Surrogate-model predictions

According to surrogate HSE06, the Ta-Ti pair (Ta_Zr–Ti_Zr) in monoclinic zirconium(IV) oxide has an Eb (Fermi level at the host's own trapped hole's level, positive = bound) of -0.16 eV.
At the ML-predicted HSE06 level, the Nb-W pair (Nb_Hf–W_Hf) in m-hafnium(IV) oxide (remark: shallow levels aren't counted) shows a (0/1-) charge transition level below the CBM of 1.2 eV.
At the surrogate HSE06 level, the Ag-B pair (Ag_Si–B_Si) in sinoite (disilicon dinitride oxide) (remark: shallow levels aren't counted) shows a (2-/3-) charge transition level above the VBM of 3.27 eV.
At the ML-estimated HSE06 level, the Hf-Na pair (Hf_Ti–Na_Sr) in tetragonal strontium titanium trioxide shows an Eb (neutral pair from neutral constituents, positive = bound) of 0.04 eV.
At the estimated HSE06 level, the As-Fe pair (As_O–Feᵢ) in cubic scandium sesquioxide shows an Eb (As_O••• + Feᵢ••• → (As_O-Feᵢ)••••••, positive = bound) of -1.14 eV.
At the surrogate HSE06 level, Br interstitial migration in cubic cadmium(II) telluride [F-43m] (zinc-blende, q=-1) shows a migration barrier of 0.92 eV.
At the surrogate HSE06 level, the Ta-Zn pair (Ta_Ga–Zn_Ga) in α-gallium mononitride (remark: shallow levels aren't counted) shows a (1+/0) charge transition level above the VBM of 2.96 eV.
According to estimated HSE06, the Mo-H pair (Mo_Ga–Hᵢ) in monoclinic gallium sesquioxide has an Eb (Mo_Ga× + Hᵢ• → (Mo_Ga-Hᵢ)•, positive = bound) of 0.1 eV.
According to estimated HSE06, migration of the Nb_Y–V_Y pair in cubic yttrium sesquioxide [Ia-3] (bixbyite, q=-3) has a migration barrier of 2.99 eV.
According to ML-predicted HSE06, Al on Si's site next to Al on Si's site in 3C-SiC [F-43m] has an Eb (Al_Si′ + Al_Si′ → (Al_Si-Al_Si)′′, positive = bound) of -0.52 eV.
According to ML-estimated HSE06, N on O's site next to S on O's site in bixbyite In2O3 [Ia-3] has an Eb (N_O••• + S_O•• → (N_O-S_O)•••••, positive = bound) of -0.35 eV.
At the surrogate r2SCAN level, Al interstitial migration in cubic indium monophosphide [F-43m] (zinc-blende, q=+3) shows a migration barrier of 1.42 eV.